Estimates, from a fitted model

For each compound: ML-estimated cell parameter c [Å]; ML-estimated average volume per atom [Å³]; ML-estimated bulk modulus [gigapascals]; ML-estimated enthalpy of formation [eV/atom]; ML-estimated linear thermal expansion coefficient [ppm/°C]
Rb$_{2}$GaAlS$_{4}$ (I-42m) | 8.33, 27.1, 24.7, -1.4, 24.4
MgAl$_{2}$Te$_{4}$ (I-4) | 11.72, 31.4, 31.9, -0.74, 8.8
NaKO (I-4m2) | 6.73, 17.24, 40.0, -1.3, 28.9
SmSiAu$_{3}$ (P4/nmm) | 6.21, 19.04, 114, -0.61, 14.2
Sr$_{2}$GdMn$_{3}$Pb$_{2}$O$_{8}$ (P4/mmm) | 12.06, 14.59, 101, -2.3, 12.0
Zr$_{4.976}$Si$_{2.936}$Al$_{0.0792}$Ga$_{0.0088}$ (P6$_{3}$/mcm) | 5.75, 19.03, 128, -0.9, 9.3
BaGdFeMnO$_{5}$ (P4/mmm) | 9.21, 13.27, 120, -2.7, 11.7
Cr$_{2}$LiO$_{8}$Tl$_{3}$ (P6$_{3}$mc) | 11.07, 14.05, 72, -1.6, 14.2
Sm$_{0.67}$Pr$_{0.33}$ (R-3m) | 26.54, 33.6, 35.1, -0.06, 12.2
Mn$_{4}$O$_{21}$Sm$_{8}$Sr$_{5}$ (I4/m) | 6.15, 14.33, 124, -3.2, 11.2
Mg0.78Al0.22Sn2 (P6/mmm) | 7.65, 25.2, 46.5, -0.10, 19.3
Zr5Al1.8Pb1.2 (P63/mcm) | 5.27, 21.3, 103, -0.51, 10.1
As$_{4}$PRh$_{6}$ (P-6m2) | 4.069, 14.76, 181, -0.57, 11.4
Sr$_{2}$Mg$_{3}$Pd$_{9}$P$_{7}$ (P-6) | 4.689, 16.41, 112, -0.79, 15.5
K$_{0.08}$Ba$_{0.92}$Mn$_{2}$As$_{2}$ (I4/mmm) | 14.34, 23.6, 43.5, -0.8, 17.1
Mn$_{0.64}$Pb$_{0.144}$Sn$_{0.016}$Bi$_{2.16}$Te$_{4}$ (R-3m) | 43.95, 32.1, 33.1, -0.25, 15.3
CdAgSb (I-4c2) | 7.44, 23.0, 60, -0.06, 21.9
Sr$_{3}$Er$_{4}$O$_{9}$ (R3) | 23.08, 15.50, 120, -3.6, 9.0
manganese trichloride (P6$_{3}$/m) | 10.61, 23.3, 14.9, -1.3, 27.6
NaMn2O3 (R-3m) | 14.65, 10.88, 115, -2.0, 14.2
Ca$_{0.2}$Mg$_{0.987}$Fe$_{0.01}$Mn$_{0.002}$C$_{2.801}$O$_{6}$ (R-3) | 17.25, 11.71, 61, -1.9, 12.5
TcNCl$_{4}$ (I4) | 7.41, 24.8, 11.8, -0.53, 27.6
SiF$_{3}$ (R-3c) | 11.21, 15.67, 11.0, -3.0, 27.3
HfPd$_{2}$Si (I4/mmm) | 6.30, 15.54, 169, -0.9, 12.1